Neural-network predictions for materials that may not exist

Crystal	Symmetry	Case	Theory	Remark	Result
BaSiN₂	Cmce	Hᵢ defect, at the allowed chemical potentials that minimize its formation energy	ML-r2SCAN with HSE06 band edges	further charges may be stable	formation energy with Fermi level in mid gap 1.6 eV
Ga₃AlO₆	P1̄	Mn_{Al} defect, at the allowed chemical potentials that minimize its formation energy	ML-r2SCAN with HSE06 band edges	further charges may be stable	formation energy with Fermi level in mid gap 0.4 eV
PtBr₂	C2/m	F_{Br} defect, at the allowed chemical potentials that minimize its formation energy	ML-r2SCAN with HSE06 band edges	further charges may be stable	formation energy with Fermi level in mid gap 0.8 eV
Pb₂Ti₃O₈	C2/m	Zn_{Pb} defect	an ML model of the study of a defect (r2SCAN+rVV10, against HSE06's band edges, with one trapped carrier's self-interaction removed)	further charges may be stable	defect's formation energy in mid-gap, under the growth that favours it 0.9 eV
InSb	F-43m	interstitial H	an ML model of the study of a defect (r2SCAN, against HSE06's band edges)	further charges may be stable	defect's formation energy in mid-gap, under the growth that favours it 1.6 eV
Rh₁₁O₁₅N	P1	V_{Rh} defect, at the allowed chemical potentials that minimize its formation energy	ML-r2SCAN with HSE06 band edges	further charges may be stable	formation energy with Fermi level in mid gap 1.8 eV
CaAgSb	P6₃mc	Hᵢ defect, at the allowed chemical potentials that minimize its formation energy	ML-r2SCAN with HSE06 band edges	further charges may be stable	formation energy with Fermi level in mid gap 1.0 eV
ScNbO4	I41/a	Co on Nb's site, in the growth that favours it most	ML-r2SCAN with HSE06 band edges	further charges may be stable	formation energy with Fermi level in mid gap 0.8 eV
NdB7Mo4O24	P-62c	O vacancy, in the growth that favours it most	ML-r2SCAN with HSE06 band edges	further charges may be stable	formation energy with Fermi level in mid gap 0.8 eV
Cd₂ZnS₃	Imm2	Ag_{Cd} defect, at the allowed chemical potentials that minimize its formation energy	ML-r2SCAN+rVV10 with HSE06 band edges	further charges may be stable	formation energy with Fermi level in mid gap 0.5 eV
GePtTeO₆	R3	Al_{O} defect	an ML model of the study of a defect (r2SCAN, against HSE06's band edges)	further charges may be stable	defect's formation energy in mid-gap, under the growth that favours it 6.7 eV
GaZr₃N₅	Pbam	Mg_{Ga} defect	an ML model of the study of a defect (r2SCAN, against HSE06's band edges, with one trapped carrier's self-interaction removed)	further charges may be stable	defect's formation energy in mid-gap, under the growth that favours it 1.0 eV
SrCF	C2/m	interstitial H, in the growth that favours it most	ML-r2SCAN with HSE06 band edges	further charges may be stable	formation energy with Fermi level in mid gap 0.9 eV
InGa₂Te₃	C2/m	F_{Te} defect, at the allowed chemical potentials that minimize its formation energy	ML-r2SCAN+rVV10 with HSE06 band edges	further charges may be stable	formation energy with Fermi level in mid gap 1.4 eV
Ge₃Si₁₃	P1	Ga_{Ge} defect, at the allowed chemical potentials that minimize its formation energy	ML-r2SCAN with HSE06 band edges	further charges may be stable	formation energy with Fermi level in mid gap 0.3 eV
CuPt₂O₃	P2₁2₁2₁	V_{O} defect, at the allowed chemical potentials that minimize its formation energy	ML-r2SCAN with HSE06 band edges	further charges may be stable	formation energy with Fermi level in mid gap 1.5 eV
Ga4SeS3	R3m	interstitial Ga, in the growth that favours it most	ML-r2SCAN+rVV10 with HSE06 band edges	further charges may be stable	formation energy with Fermi level in mid gap 2.1 eV
CsAgTe	Pnma	Br_{Te} defect, at the allowed chemical potentials that minimize its formation energy	ML-r2SCAN+rVV10 with HSE06 band edges	further charges may be stable	formation energy with Fermi level in mid gap 1.5 eV
SnGeS₃	Pnma	P_{S} defect, at the allowed chemical potentials that minimize its formation energy	ML-r2SCAN+rVV10 with HSE06 band edges	further charges may be stable	formation energy with Fermi level in mid gap 0.9 eV
InScSb₂	I4̄2d	Ge_{In} defect, at the allowed chemical potentials that minimize its formation energy	ML-r2SCAN+rVV10 with HSE06 band edges	further charges may be stable	formation energy with Fermi level in mid gap 0.9 eV
CoGeTe	Pbca	N_{Te} defect, at the allowed chemical potentials that minimize its formation energy	ML-r2SCAN with HSE06 band edges	further charges may be stable	formation energy with Fermi level in mid gap 4.8 eV
Sr₂SnS₅	P2₁2₁2	Ba_{Sr} defect, at the allowed chemical potentials that minimize its formation energy	ML-r2SCAN with HSE06 band edges	further charges may be stable	formation energy with Fermi level in mid gap 0.1 eV
Ir₂(SO₄)F₂	C2/c	F_{O} defect, at the allowed chemical potentials that minimize its formation energy	ML-r2SCAN with HSE06 band edges	further charges may be stable	formation energy with Fermi level in mid gap 1.4 eV
Li2SiF2(FH)2·4H2O	P-1	interstitial H, in the growth that favours it most	ML-r2SCAN+rVV10 with HSE06 band edges	further charges may be stable	formation energy with Fermi level in mid gap 1.3 eV